{"formula": "Ni3InLu2", "sg": "P4/mmm", "case": "Ni migration by the interstitial mechanism, path: the easiest", "xc": "ML-r²SCAN on a learned potential's paths", "migration energy [eV]": 0.32}
{"formula": "N2NbTi", "sg": "P4/mmm", "case": "N vacancy (v_{N}) diffusion, path: the easiest", "xc": "ML-r²SCAN on a learned potential's paths", "migration energy [eV]": 2.26}
{"formula": "CaO10P2Tl2", "sg": "Fdd2", "case": "Ca vacancy (v_{Ca}) diffusion, ion charge: 2, path: the easiest", "xc": "ML-HSE06 on a learned potential's paths", "migration energy [eV]": 1.94}
{"formula": "Au3Cs2", "sg": "R-3m", "case": "Au vacancy (v_{Au}) diffusion, path: the easiest", "xc": "ML-r²SCAN on a learned potential's paths", "migration energy [eV]": 0.78}